formula  space group  functional  low-frequency dielectric constant
Ba2ScGaSe5  Cmc21  ML-r²SCAN and r²SCAN+rVV10  13
Rb3Nb(O2)4  I-42m  ML-r²SCAN  9